ML-r2SCAN predicts that a dilute Mo dopant in Ta [No. 229] has a heat of solution from its element of -0.34 eV. ML-r2SCAN gives a dilute Co dopant in Tc [No. 194] a heat of solution from its element of 0.17 eV.